compound  space group  method  remark  estimated bandgap [eV]
Mg6Al6Fe3Co4Pt  #143  ML-DFT-r2SCAN  -  0.00
PmSmF6  P321  ML-DFT-r2SCAN  4f levels left out  7.71